{"compound": "a-Ag–Sb–Se (7 at.% Ag, 29 at.% Sb and 64 at.% Se)", "method": "ML-r2SCAN+rVV10", "remark": "a learned potential made the glass", "Young's modulus of elasticity [GPa]": 21.5}
{"compound": "a-Si-Al-O-N (cation ratio Si:Al = 83:17, N/(N+O) = 0.6)", "method": "ML-r2SCAN+rVV10", "remark": "a learned potential made the glass", "Young's modulus of elasticity [GPa]": 189}
{"compound": "a-SnNaAlOx (Sn:Na:Al = 55:41:4)", "method": "ML-r2SCAN+rVV10", "remark": "a learned potential made the glass", "Young's modulus of elasticity [GPa]": 83}
{"compound": "a-Si0.39C0.61:H (41 at.% H, density 2.353 g/cm³)", "method": "ML-r2SCAN+rVV10", "remark": "a learned potential made the glass", "Young's modulus of elasticity [GPa]": 181}
{"compound": "a-Ca–B–C (3 at.% Ca, 8 at.% B and 89 at.% C)", "method": "ML-r2SCAN", "remark": "a learned potential made the glass; the modulus is about 15% above a fully relaxed glass's", "Young's modulus of elasticity [GPa]": 211}
{"compound": "a-SiPBOx (Si:P:B = 61:29:10)", "method": "ML-r2SCAN+rVV10", "remark": "a learned potential made the glass", "Young's modulus of elasticity [GPa]": 56}
{"compound": "Co–La–Nb metallic glass (52 at.% Co, 31 at.% La and 17 at.% Nb)", "method": "ML-r2SCAN", "remark": "a learned potential made the glass; the modulus is about 15% above a fully relaxed glass's", "Young's modulus of elasticity [GPa]": 52.7}
{"compound": "a-Zn–Te–S (41 at.% Zn, 16 at.% Te and 43 at.% S)", "method": "ML-r2SCAN+rVV10", "remark": "a learned potential made the glass", "Young's modulus of elasticity [GPa]": 39.0}
{"compound": "a-B-Si-Ba-O-N (cation ratio B:Si:Ba = 37:34:29, N/(N+O) = 0.26)", "method": "ML-r2SCAN+rVV10", "remark": "a learned potential made the glass", "Young's modulus of elasticity [GPa]": 54}
{"compound": "amorphous B54Si40Ca6 oxide", "method": "ML-r2SCAN+rVV10", "remark": "a learned potential made the glass", "Young's modulus of elasticity [GPa]": 40.5}
{"compound": "a-SnZnSiGaOx (Sn:Zn:Si:Ga = 59:25:11:5)", "method": "ML-r2SCAN+rVV10", "remark": "a learned potential made the glass", "Young's modulus of elasticity [GPa]": 114}
{"compound": "a-SiBC (atomic ratio Si:B:C = 58:32:10, density 2.195 g/cm³)", "method": "ML-r2SCAN+rVV10", "remark": "a learned potential made the glass", "Young's modulus of elasticity [GPa]": 130}
{"compound": "a-As–Te–Se (21 at.% As, 10 at.% Te and 69 at.% Se)", "method": "ML-r2SCAN+rVV10", "remark": "a learned potential made the glass", "Young's modulus of elasticity [GPa]": 14.0}
{"compound": "a-GaInZnSnOx (Ga:In:Zn:Sn = 66:25:5:4)", "method": "ML-r2SCAN+rVV10", "remark": "a learned potential made the glass", "Young's modulus of elasticity [GPa]": 115}
{"compound": "a-SiAlHfOx (Si:Al:Hf = 41:38:21)", "method": "ML-r2SCAN+rVV10", "remark": "a learned potential made the glass", "Young's modulus of elasticity [GPa]": 101}
{"compound": "amorphous As39Ge61", "method": "ML-r2SCAN+rVV10", "remark": "a learned potential made the glass", "Young's modulus of elasticity [GPa]": 57}
{"compound": "a-As–Te–Se (16 at.% As, 54 at.% Te and 30 at.% Se)", "method": "ML-r2SCAN+rVV10", "remark": "a learned potential made the glass", "Young's modulus of elasticity [GPa]": 17.3}
{"compound": "Ni–Fe–Ti metallic glass (41 at.% Ni, 37 at.% Fe and 22 at.% Ti)", "method": "ML-r2SCAN", "remark": "a learned potential made the glass; the modulus is about 15% above a fully relaxed glass's", "Young's modulus of elasticity [GPa]": 129}
{"compound": "a-La-Al-Ca-O-N (cation ratio La:Al:Ca = 56:29:15, N/(N+O) = 0.59)", "method": "ML-r2SCAN+rVV10", "remark": "a learned potential made the glass", "Young's modulus of elasticity [GPa]": 81}
{"compound": "a-Nb–Si–H (15 at.% Nb, 31 at.% Si and 54 at.% H)", "method": "ML-r2SCAN", "remark": "a learned potential made the glass; the modulus is about 15% above a fully relaxed glass's", "Young's modulus of elasticity [GPa]": 75}
{"compound": "a-Hf-Zr-O-N (cation ratio Hf:Zr = 91:9, N/(N+O) = 0.39)", "method": "ML-r2SCAN+rVV10", "remark": "a learned potential made the glass", "Young's modulus of elasticity [GPa]": 164}
{"compound": "amorphous tin hafnium oxide (Sn0.86Hf0.14O2)", "method": "ML-r2SCAN+rVV10", "remark": "a learned potential made the glass", "Young's modulus of elasticity [GPa]": 131}
{"compound": "a-NbAlHfTaOx (Nb:Al:Hf:Ta = 28:24:24:24)", "method": "ML-r2SCAN+rVV10", "remark": "a learned potential made the glass", "Young's modulus of elasticity [GPa]": 104}
{"compound": "a-W–Se–S (62 at.% W, 8 at.% Se and 30 at.% S)", "method": "ML-r2SCAN+rVV10", "remark": "a learned potential made the glass", "Young's modulus of elasticity [GPa]": 125}